Estimated by a model fitted to DFT

Al(001) on La2SiO5(100) (X1 oxyorthosilicate structure) by estimated r2SCAN+rVV10 (remark: this method failed a lab check: a work of adhesion's change between two substrates) -> work of separation 0.92 J/m²
Fm-3m Au(110)/Fm-3m Rh(111) interface by estimated r2SCAN+rVV10 -> work of separation 3.06 J/m²
R-3m PtCoO2(01-12)/R-3m SrZrN2(10-14) interface by estimated r2SCAN+rVV10 (remark: this method failed a lab check: work of separation) -> work of separation 1.39 J/m²
P63/mmc PdTe(10-10) on Ibam SiS2(010) by estimated r2SCAN+rVV10 (remark: this method failed a lab check: work of separation) -> work of separation 0.17 J/m²
Pm-3m ScPt(110)/Pm-3m SrTiO3(110) interface by estimated r2SCAN+rVV10 (remark: this method failed a lab check: work of separation) -> work of separation 1.78 J/m²
Pnma Pt2Ge3(100)/P42/mmc PtS(100) interface by estimated r2SCAN+rVV10 (remark: this method failed a lab check: work of separation) -> work of separation 2.67 J/m²
Pnma TiB(001)/P63/mmc Tm(0001) interface by estimated r2SCAN+rVV10 -> work of separation 3.75 J/m²
I41/amd Sn(100)/R-3m CdCl2(0001) interface by estimated r2SCAN+rVV10 (remark: this method failed a lab check: work of separation) -> work of separation 0.27 J/m²
Pnma Ni2Ge(101)/Cmce Ga(100) interface by estimated r2SCAN+rVV10 -> work of separation 2.48 J/m²
Pnma Nb2C(100)/P63/mmc Hf(10-11) interface by estimated r2SCAN+rVV10 -> work of separation 4.52 J/m²
P6/mmm TaB2(10-11)/Imma Zn2SnO4(100) [spinel (110)] interface by estimated r2SCAN+rVV10 (remark: this method failed a lab check: work of separation) -> work of separation 1.91 J/m²
Im-3m Fe(110)/I4/mmm Pt2Si(101) interface by estimated r2SCAN+rVV10 -> work of separation 3.54 J/m²